# Predictions of a model fitted to DFT (not calculations)

[ML-HSE06] monoclinic Sr3AsN in No. 12, vacancy on the Sr sublattice (V_{Sr}) (remark: further charges may be stable): ε(0/−) − Ev = 0.27 eV
[ML-r2SCAN with HSE06 band edges] triclinic Fr2Cs2KNaSb2 in No. 1, C on the Sb site (C_{Sb}) (remark: further charges may be stable): ε(0/−) − Ev = 1.25 eV
[ML-r2SCAN with HSE06 band edges] monoclinic Sc2Ti2O7 in No. 12, vacancy on the O sublattice (V_{O}) (remark: further charges may be stable): ε(0/−) − Ev = 4.68 eV
[ML-HSE06] rhombohedral TlPrTe2 in No. 166, vacancy on the Te sublattice (V_{Te}) (remark: further charges may be stable; 4f levels left out): ε(0/−) − Ev = 0.86 eV
[ML-HSE06] tetragonal Be2SnGeAs4 in No. 82, Mo on the As site (Mo_{As}) (remark: further charges may be stable): ε(0/−) − Ev = 0.67 eV
[ML-DD-RSH-CAM] rhombohedral samarium oxyiodide in No. 166, Sm interstitial (Sm_{i}) (remark: further charges may be stable; 4f levels left out): ε(0/−) − Ev = 4.07 eV
[ML-r2SCAN with HSE06 band edges] wurtzite-stannite Cu2HgSiSe4, Al on the Si site (Al_{Si}) (remark: further charges may be stable): ε(0/−) − Ev = 0.03 eV
[ML-r2SCAN with HSE06 band edges] cubic Zn4SeO3 in No. 215, antisite Se on the Zn sublattice (Se_{Zn}) (remark: further charges may be stable): ε(0/−) − Ev = 1.88 eV
[ML-DD-RSH-CAM] SrSiO3 in C2/c, Li on Sr's site (remark: further charges may be stable): ε(0/−) − Ev = 2.74 eV
[ML-r2SCAN with HSE06 band edges] tetragonal Ag2MgSnSe4 in No. 121, vacancy on the Ag sublattice (V_{Ag}) (remark: further charges may be stable): ε(0/−) − Ev = 0.07 eV
[ML-DD-RSH-CAM] triclinic C15H16N2 in No. 2, Mg on the H site (Mg_{H}) (remark: further charges may be stable): ε(0/−) − Ev = 4.15 eV
[ML-HSE06] Sr2SnO4 in I4/mmm, N on O's site (remark: further charges may be stable): ε(0/−) − Ev = 2.04 eV
[ML-r2SCAN with HSE06 band edges] monoclinic K2Hg2Te2S in No. 12, vacancy on the S sublattice (V_{S}) (remark: further charges may be stable): ε(0/−) − Ev = 1.23 eV
[ML-r2SCAN+rVV10 with HSE06 band edges] orthorhombic CaBiAgSe2S in No. 63, Br on the Se site (Br_{Se}) (remark: further charges may be stable): ε(0/−) − Ev = 1.52 eV
[ML-r2SCAN+rVV10 with HSE06 band edges] rhombohedral rhodium(III) sulfide in No. 148, vacancy on the S sublattice (V_{S}) (remark: further charges may be stable): ε(0/−) − Ev = 0.58 eV
[ML-r2SCAN with HSE06 band edges] tetragonal Ac4Y6Se5O10 in No. 111, Y interstitial (Y_{i}) (remark: further charges may be stable): ε(0/−) − Ev = 3.22 eV